Machine-learning estimates for real and hypothetical materials (not simulated directly)

the In<sub>0.25</sub>Ga<sub>0.75</sub>As<sub>0.1875</sub>Sb<sub>0.8125</sub>/InAsP (P content 50%) heterojunction, (001) orientation, at the in-plane lattice constant of GaSb was studied in ML-HSE06 with spin–orbit coupling (remark: this method failed a lab check), where its barrier height for electrons going from the first layer to the second layer equals -0.3 eV.
the InGaAs (In content 75%)/AlAsSb (Sb content 25%) heterojunction, (001) orientation, at the in-plane lattice constant of In<sub>0.5</sub>Ga<sub>0.5</sub>P was studied in ML-HSE06 with spin–orbit coupling (remark: this method failed a lab check), where its barrier height for electrons going from the first layer to the second layer equals 0.6 eV.
Within ML-HSE06 with spin–orbit coupling, the GaSb/In<sub>0.5625</sub>Ga<sub>0.4375</sub>As<sub>0.3125</sub>Sb<sub>0.6875</sub> heterojunction, (001) orientation, at the in-plane lattice constant of InAs<sub>0.6875</sub>P<sub>0.3125</sub> (remark: this method failed a lab check) is found to have a barrier height for electrons going from the first layer to the second layer of -0.5 eV.
Within ML-HSE06 with spin–orbit coupling, the InAs/In<sub>0.125</sub>Al<sub>0.5</sub>Ga<sub>0.375</sub>As<sub>0.25</sub>Sb<sub>0.75</sub> heterojunction, (001) orientation, at the in-plane lattice constant of In<sub>0.5625</sub>Ga<sub>0.4375</sub>As (remark: this method failed a lab check) is found to have a barrier height for electrons going from the first layer to the second layer of 1.2 eV.
the GaAs/Al<sub>0.375</sub>Ga<sub>0.625</sub>As<sub>0.875</sub>P<sub>0.125</sub> heterojunction, (001) orientation, at the in-plane lattice constant of Al<sub>0.1875</sub>Ga<sub>0.8125</sub>P was studied in ML-HSE06 with spin–orbit coupling (remark: this method failed a lab check), where its barrier height for electrons going from the first layer to the second layer equals -0.1 eV.
Within ML-HSE06 with spin–orbit coupling, the GaAsP (P content 43.75%)/SiGe (Ge content 15.625%) heterojunction, (110) orientation, at the in-plane lattice constant of Ge (remark: this method failed a lab check) is found to have a barrier height for electrons going from the first layer to the second layer of -0.5 eV.
Within ML-HSE06 with spin–orbit coupling, the In<sub>0.4375</sub>Al<sub>0.5625</sub>As<sub>0.375</sub>P<sub>0.625</sub>/AlAsSb (Sb content 18.75%) heterojunction, (001) orientation, at the in-plane lattice constant of InP (remark: this method failed a lab check) is found to have a barrier height for electrons going from the first layer to the second layer of 0.0 eV.
Within ML-HSE06 with spin–orbit coupling, GaAs0.9375Sb0.0625/Al0.1875Ga0.8125As on Ge(110) (remark: this method failed a lab check) is found to have a barrier height for electrons going from the first layer to the second layer of 0.2 eV.